Estimates, from a fitted model

For each compound: ML-estimated band-gap energy [electron-volts]; ML-estimated highest optical phonon frequency [THz]; ML-estimated polycrystalline bulk modulus [GPa]; ML-estimated formation enthalpy [eV/atom]
LaMg2H7Pd0.98Li0.02: 1.1 45.3 60 -0.45
Nb3Cu0.97Ag0.03O8: 1.5 26.3 158 -2.6
Ge2Li6S7: 3.4 14.3 35.2 -1.1
Ge0.23Sn0.77Se: 0.9 6.03 34.5 -0.42
LaOSe2Sm: 1.9 12.0 76 -2.8
Sn0.9Cu0.1O2: 3.5 23.7 197 -1.9
Ca0.01Mg0.99GeN2: 4.1 24.3 159 -0.79
Ba3Bi6PbS13: 1.0 8.70 37.3 -0.9
Ba3Dy2O16P4: 6.9 33.2 78 -3.3
GeS0.1Te0.9: 0.68 5.86 36.3 -0.22
KSb0.1As0.9O3: 4.4 28.4 37.1 -1.8
tetragonal AgGaSe4Sr2 (I-42m, No. 121): 1.9 7.35 45.3 -1.4
K4O12Ti5: 3.5 26.1 87 -3.0
Ni0.9Cu0.1O: 3.0 15.6 181 -1.2
AlLuO5: 4.6 30.6 141 -2.7
Y0.97Er0.03VO4: 3.8 26.7 134 -3.2
CsGeAsS3: 2.5 13.1 15.0 -0.70
triclinic BaC2Cl4O4 (P-1, No. 2): 5.7 46.5 18.9 -1.5
monoclinic BiMgO5P (P21/c, No. 14): 4.0 33.0 82 -2.4
Y4Br3ClO4: 5.8 17.0 44.8 -3.4
As2Te2.4Se0.6: 0.72 6.01 36.7 -0.08
BaAu(BrO3)5: 2.7 27.1 21.3 -0.34
K2NaBiI6: 1.9 4.71 12.7 -1.1
CsScSe1.6S0.4O6: 5.2 29.1 34.6 -2.1
RbAu0.4Fe0.6I3: 1.4 6.02 14.8 -0.9
Ag2HgI1.04F2.96: 2.5 11.9 35.6 -1.1
Hg0.09Zn0.91Te: 1.8 5.76 48.8 -0.55
K3Rb9As2W6O29: 4.5 30.4 35.7 -2.2
Sn0.9571Ge0.0399Se: 0.9 5.34 33.5 -0.44
ordered CuSn0.5Ge0.5Se2: 1.2 7.57 49.2 -0.32
AlSb0.27As0.73: 1.7 11.2 70 -0.49
BiOBr0.78I0.22: 2.1 14.7 42.4 -1.1